{"formula": "Si0.125Ge0.875/Si0.65625Ge0.21875Sn0.125 on GaAs(001)", "xc": "ML-HSE06+SOC", "remark": "this method failed a lab check", "valence band offset (first layer relative to the second layer) [eV]": 0.24}
{"formula": "C2/m Hf2Te(001) on Fm-3m ZrN(100), fit 2", "xc": "ML-r²SCAN+rVV10", "remark": "this method failed a lab check", "ideal work of separation [J m-2]": 1.28}
{"formula": "amorphous Hf64Si30Y6 oxynitride with 7% N", "xc": "ML-r²SCAN with HSE06's shift", "remark": "a learned potential made the glass; this method failed a lab check", "predicted optical band gap (Tauc) [eV]": 4.93}
{"formula": "BaCa2Mg3Al3Ag3 (11-20)", "sg": "No. 156", "xc": "ML-r²SCAN+rVV10", "surface energy γ [J m-2]": 0.93}